At the ML-r²SCAN level, orthorhombic Ti3AsN [Cmcm] shows an average linear thermal expansivity at T = 300 K of 8.1 ppm/K.

At the ML-r²SCAN level, a (103)-oriented surface of tetragonal Al2SrSi2C [I4/mmm] shows a surface formation energy of 0.80 J/m².

According to ML-r²SCAN, La2RhWAu [P21/m] has a predicted bandgap energy of 0.00 eV.

At the ML-r2SCAN+rVV10 level, monolayer WS2 on Nb2CS2 shows a Wad (unrelaxed) of 0.33 J/m².

According to ML-r2SCAN with hybrid band edges, amorphous Ta0.8Ti0.2O2.4 on a GaN substrate (remark: a learned potential made the glass; this method failed a lab check) has an electron injection barrier of 1.10 eV.

According to ML-HSE, the (11-1) surface of ZrI4 [C2/c] (from the bulk band edges) has a VBM depth below vacuum of 6.76 eV.

At the ML model of the study of adsorption in HSE06 (starting from r2SCAN's structures) level, the (211) surface of Y2Zr2O7 [Fd-3m] shows a DFT-HSE06 adsorption energy of atomic fluorine of -1.63 eV.

At the ML-r2SCAN+rVV10 level, a (201)-oriented surface of tetragonal Fe6Tl4Nb3Sc5 [P-4m2] shows a vacuum work function of 3.83 eV.

At the ML-r²SCAN level, a dilute Sn solute in W [Im-3m] shows an enthalpy of solution from the pure element of 1.84 eV.

At the ML model of the study of adsorption in HSE06+D4 (starting from r2SCAN's structures) level, a (110)-oriented surface of monoclinic Au5GeB2 [Pm] shows an E_ads of CO (HSE06+D4) of -0.68 eV.

According to ML-r2SCAN+rVV10, amorphous Ta77Te23 oxide (remark: a learned potential made the glass) has a formation energy per atom of -2.62 eV/atom.

According to ML-r²SCAN, amorphous SiO2/HfO2 with an oxide layer of 75% Tl and 25% Sr (remark: a learned potential made the glass; this method failed a lab check; the HfO2 is largely crystalline) has a threshold voltage shift of -1.179 V.